Surrogate-model predictions

## P-31m Ta2N(11-2-1) on R-3m MoB2(10-11)
ML-r²SCAN+rVV10 results
work per unit area to separate the interface into two free surfaces: 4.5 J/m²

## C2/m As2Te3(001) on Pm-3m SrMnO3(100)
ML-r²SCAN+rVV10 results
work per unit area to separate the interface into two free surfaces: 1 J/m²

## Fm-3m Ni(100) on Pnma GeS(100)
ML-r²SCAN+rVV10 results
remark: this method failed a lab check: work of separation
work per unit area to separate the interface into two free surfaces: 1.9 J/m²

## Si3Ge(110) (P-4m2) [diamond structure (100)] grown on CaWO4(001) (I41/a)
ML-r²SCAN+rVV10 results
work per unit area to separate the interface into two free surfaces: 1.4 J/m²

## Fm-3m Cu(110) on P63/mmc Nb4AlC3(0001)
ML-r²SCAN+rVV10 results
work per unit area to separate the interface into two free surfaces: 3.7 J/m²

## CoSi2(110) (Fm-3m) grown on Ir3Si(001) (I4/mcm)
ML-r²SCAN+rVV10 results
work per unit area to separate the interface into two free surfaces: 5 J/m²

## YGe3(010) (Cmcm) grown on Pt2Ge(10-10) (P-62m)
ML-r²SCAN+rVV10 results
work per unit area to separate the interface into two free surfaces: 3.3 J/m²

## Xe(111) (Fm-3m) grown on SrGeTeO6(11-22) (P312)
ML-r²SCAN+rVV10 results
work per unit area to separate the interface into two free surfaces: 0.2 J/m²

## P6/mmm HfB2(0001) on P63/mmc Re(10-10)
ML-r²SCAN+rVV10 results
work per unit area to separate the interface into two free surfaces: 5.4 J/m²

## Im-3m Na(110) on Fm-3m K2Se(111)
ML-r²SCAN+rVV10 results
remark: this method failed a lab check: work of separation
work per unit area to separate the interface into two free surfaces: 0.2 J/m²

## PdGe(011) (Pnma) grown on PdCu3(100) (Pm-3m)
ML-r²SCAN+rVV10 results
work per unit area to separate the interface into two free surfaces: 2.6 J/m²

## Fd-3m Si(111) on R-3m Bi2Te3(0001)
ML-r²SCAN+rVV10 results
work per unit area to separate the interface into two free surfaces: 1 J/m²

## ZrMo2(111) (Fd-3m) grown on Zr(0001) (P63/mmc)
ML-r²SCAN+rVV10 results
work per unit area to separate the interface into two free surfaces: 5.4 J/m²

## SrPd2(110) (Fd-3m) grown on BaMoO4(001) (I41/a)
ML-r²SCAN+rVV10 results
remark: this method failed a lab check: work of separation
work per unit area to separate the interface into two free surfaces: 0.9 J/m²

## CrB4(001) (Pnnm) grown on PbSb2O6(10-11) (P-31m)
ML-r²SCAN+rVV10 results
remark: this method failed a lab check: work of separation
work per unit area to separate the interface into two free surfaces: 2.2 J/m²

## ScSb(100) (Fm-3m) grown on SrMg2Bi2(0001) (P-3m1)
ML-r²SCAN+rVV10 results
remark: this method failed a lab check: work of separation
work per unit area to separate the interface into two free surfaces: 0.9 J/m²

## NiB(010) (Cmcm) grown on Fe3O4(100) (Fd-3m)
ML-r²SCAN+rVV10 results
work per unit area to separate the interface into two free surfaces: 2.3 J/m²

## LaRh(010) (Cmcm) grown on Ni3P(110) (I-4)
ML-r²SCAN+rVV10 results
work per unit area to separate the interface into two free surfaces: 2.4 J/m²

## NbTe4(110) (P4/mcc) grown on NaI(100) (Fm-3m)
ML-r²SCAN+rVV10 results
remark: this method failed a lab check: work of separation
work per unit area to separate the interface into two free surfaces: 0.2 J/m²

## P4/mmm PdHg(101) on Cmce FeSi2(201)
ML-r²SCAN+rVV10 results
remark: this method failed a lab check: work of separation
work per unit area to separate the interface into two free surfaces: 2.5 J/m²

## Amm2 KNbO3(100) on I-42m Cu2CdSnTe4(001)
ML-r²SCAN+rVV10 results
work per unit area to separate the interface into two free surfaces: 0.3 J/m²

## P63/mmc Ho(10-11) on R-3m KPrO2(10-14)
ML-r²SCAN+rVV10 results
remark: this method failed a lab check: work of separation
work per unit area to separate the interface into two free surfaces: 1 J/m²

## Ni3S2(10-11) (R32) grown on CsPbBr3(110) (Pm-3m)
ML-r²SCAN+rVV10 results
remark: this method failed a lab check: work of separation
work per unit area to separate the interface into two free surfaces: 0.4 J/m²

## KInTe2(100) (I4/mcm) grown on Sr4As2O(101) (I4/mmm)
ML-r²SCAN+rVV10 results
work per unit area to separate the interface into two free surfaces: 0.5 J/m²